Estimated by a model fitted to DFT

Im-3m tungsten(111) grown on Fm-3m sodium oxide (111) was studied in ML-predicted r2SCAN+rVV10 (remark: this method failed a lab check: work of separation), where its work of separation equals 1.58 J/m².
Fm-3m KI(100) on R-3m BaGeF6(01-12) was studied in ML-predicted r2SCAN+rVV10, where its work of separation equals 0.33 J/m².
Within ML-predicted r2SCAN+rVV10, P6/mmm SrPd5(0001) grown on P21/m zirconium triselenide (001) (remark: this method failed a lab check: work of separation) is found to have a work of separation of 1.57 J/m².
Within ML-predicted r2SCAN+rVV10, Fm-3m rubidium iodide (110) grown on R-3m KDyS2(10-14) is found to have a work of separation of 0.3 J/m².